Neural-network predictions for real and hypothetical materials (not calculations)

Calculations on gallium-site silicon in chalcopyrite Ga₀.₅Al₀.₅N (in the growth limit that most favours this defect) with ML-r²SCAN with HSE06 band edges (remark: further charges may be stable) yield a defect formation energy with EF halfway between the VBM and CBM of -0.5 eV. Calculations on oxygen-site fluorine in Tl₁₂Ti₅O₁₆ (No. 217) (in the growth limit that most favours this defect) with ML-r²SCAN with HSE06 band edges (remark: further charges may be stable) yield a defect formation energy with EF halfway between the VBM and CBM of 0.3 eV. With ML-r²SCAN+rVV10 with HSE06 band edges, we obtain for an indium antisite on the silver site in Al₄In₂Ag₆Te₃Se₉ (No. 14) (in the growth limit that most favours this defect) (remark: further charges may be stable) a defect formation energy with EF halfway between the VBM and CBM of 1.0 eV. Calculations on oxygen-site iron in ordered Hf₀.₂₅Zr₀.₇₅O₂ (No. 215) (in the growth limit that most favours this defect) with ML-r²SCAN with HSE06 band edges (remark: further charges may be stable) yield a defect formation energy with EF halfway between the VBM and CBM of 1.7 eV. With ML-r²SCAN+rVV10 with HSE06 band edges, we obtain for barium-site lanthanum in Ba₅SnTe₆ (No. 12) (in the growth limit that most favours this defect) (remark: further charges may be stable) a defect formation energy with EF halfway between the VBM and CBM of -0.1 eV. With an ML model of the study of a defect (r²SCAN, against HSE06's band edges), we obtain for sulfur-site carbon in MgS (magnesium sulfide) (No. 225) (remark: further charges may be stable) a formation energy of the defect with the Fermi level at mid-gap, under growth conditions that favour it of 3.3 eV. With ML-r²SCAN with HSE06 band edges, we obtain for copper-site gold in BaCu₂PtS₄ (No. 152) (in the growth limit that most favours this defect) (remark: further charges may be stable) a defect formation energy with EF halfway between the VBM and CBM of 0.5 eV. With an ML model of the study of a defect (r²SCAN, against HSE06's band edges), we obtain for interstitial Br in Sn7SiO16 (Immm) (remark: further charges may be stable) a formation energy of the defect with the Fermi level at mid-gap, under growth conditions that favour it of 6.6 eV. Calculations on a silver interstitial in NdAgTi₂O₆ (No. 26) (in the growth limit that most favours this defect) with ML-r²SCAN with HSE06 band edges (remark: further charges may be stable) yield a defect formation energy with EF halfway between the VBM and CBM of 4.1 eV. Calculations on phosphorus-site nitrogen in ordered In₀.₈₇₅Ga₀.₁₂₅P (No. 216) (in the growth limit that most favours this defect) with ML-r²SCAN+rVV10 with HSE06 band edges (remark: further charges may be stable) yield a defect formation energy with EF halfway between the VBM and CBM of 1.6 eV. Calculations on calcium at an interstitial site in Cu₂ZrS₃ (No. 12) (in the growth limit that most favours this defect) with ML-r²SCAN+rVV10 with HSE06 band edges (remark: further charges may be stable) yield a defect formation energy with EF halfway between the VBM and CBM of 2.5 eV. Calculations on a tellurium interstitial in Sr₂ZrMnTe₄Se (No. 13) (in the growth limit that most favours this defect) with ML-r²SCAN+rVV10 with HSE06 band edges (remark: further charges may be stable) yield a defect formation energy with EF halfway between the VBM and CBM of 1.7 eV. With ML-r²SCAN with HSE06 band edges, we obtain for In on As's site in InAsO4 (P3121) (in the growth that favours it most) (remark: further charges may be stable) a defect formation energy with EF halfway between the VBM and CBM of 4.9 eV. Calculations on interstitial H in In6WO12 (R-3) (in the growth that favours it most) with ML-r²SCAN with HSE06 band edges (remark: further charges may be stable) yield a defect formation energy with EF halfway between the VBM and CBM of -0.4 eV. Calculations on beryllium at an interstitial site in ordered Sc₀.₁₂₅Ga₀.₈₇₅N (No. 8) with an ML model of the study of a defect (r²SCAN, against HSE06's band edges) (remark: further charges may be stable) yield a formation energy of the defect with the Fermi level at mid-gap, under growth conditions that favour it of 1.5 eV. With ML-r²SCAN with HSE06 band edges, we obtain for fluorine-site terbium in Y₂ZnF₈ (No. 14) (in the growth limit that most favours this defect) (remark: further charges may be stable) a defect formation energy with EF halfway between the VBM and CBM of 2.3 eV.